Wherever a method is named below, the value is a machine-learned estimate of what it would give, not a calculation or measurement. Some random noise has been added.

Property: relaxed separation work; system: an overlayer of Ta(110) on wurtzite-type BeO(11-20) with 8.2e14 atoms/cm² of O at the buried interface (remark: not checked against measurements); estimated r2SCAN value: 0.7 J/m².
Entry for the Bi-on-Se substitution immediately neighbouring an extra F atom on the monolayer in monolayer WSe2 (remark: all defects neutral): estimated HSE06 binding energy = 1.3 eV.
Next is quartz-type GeO2 with a vacant O site sitting right next to an extra Sc atom between lattice sites, where estimated HSE06 puts the defect-pair binding energy (all species neutral, positive for attraction) at 2.09 eV.
We report the estimated HSE06 pair binding energy for a defect pair in ZnSe with Br occupying one Se site next to interstitial N (remark: all defects neutral) as 2.08 eV.
The short answer is that the estimated HSE06 neutral-pair binding energy (positive when the pair is more stable than its separate neutral parts) for one Se atom in place of a host O atom immediately neighbouring an interstitial Cl atom in α-Al2O3 is 1.09 eV.
Estimated r2SCAN relaxed separation work (lower of the values for leaving the impurity on the film or on the substrate) for the In(101)/B-ended CuAl2-type Mo2B(001) boundary decorated with Cl at 5.4 atoms per nm² (remark: not checked against measurements): 0.8 J/m².
At the estimated HSE06 level, the pair dissociation energy (energy needed to split the neutral pair into isolated neutral defects) for a single S atom replacing F adjacent to one Mo atom in place of a host Ca atom in fluorite CaF2 is 6.81 eV.
In estimated r2SCAN+rVV10, the interfacial work of separation (both surfaces relaxed, impurity retained by the one that binds it more strongly) associated with a layer of NiAl(110) on a substrate of Hf-ended SrHfO3(101) (orthorhombic perovskite structure) with a sheet density of 9.0e14 C atoms per cm² sandwiched between them (remark: this method failed a lab check: a work of adhesion's change between two substrates) is 1.3 J/m².
Question: For Al2O3 (C2/m) containing an extra Cl atom between lattice sites and an interstitial Ag atom as nearest neighbours (remark: all defects neutral), what is the pair binding energy in estimated HSE06? Answer: about 4.4 eV.
We report the estimated HSE06 defect binding energy (pair and separate parts all uncharged, positive means bound) for the B-on-Hf substitution immediately neighbouring an interstitial Zr atom in monoclinic HfO2 as 7.8 eV.
The estimated r2SCAN+rVV10 prediction for the work of separation (relaxed separated slabs minus the joined interface, per unit area, with the impurity on its preferred side) of the Ir(001)/Fe2P-type Pd2Si(0001) junction incorporating a sheet density of 4.6e14 Cl atoms per cm² (remark: this method has passed no lab check, and failed one on pairs that react) is about 1.32 J/m2.
The estimated r2SCAN functional places the relaxed work of separation for Ta-ended TaN(0001) (tungsten carbide structure) coated with Cu(111), with an amount of B equivalent to 3/4 ML at the boundary (remark: not checked against measurements) at 2.98 J/m².
The value we adopt for the estimated HSE06 pair binding energy (energy of the isolated neutral defects minus that of the neutral pair) of GaSb (F-43m) with substitutional Na on the Ga site sitting right next to an interstitial O atom is 1.3 eV.
For Ni(111) on β-silicon nitride-type Si3N4(0001) with an amount of Cl equivalent to 0.44 ML trapped beneath the film (remark: not checked against measurements), estimated r2SCAN gives the work of separation as 0.1 J/m².
Estimated interfacial dopant segregation energy for one Hf atom in an interstitial position placed at the Nb4N5 (relaxed from COD 1539323)-on-Si(001) interface (remark: an idealized interface) (estimated r2SCAN): -4.58 eV.
